Machine-learning estimates, not calculations

With ML-estimated HSE06, we obtain for the first-neighbour pair formed by substitutional Te on the O site and N on the O sublattice in monoclinic HfO2 a neutral binding energy of 1.14 eV.
With ML-estimated HSE06, we obtain for Ga at an O site next to an extra, interstitial F atom in monoclinic ZrO2 (space group P21/c) a complex binding energy for total charge +2 of 1.93 eV.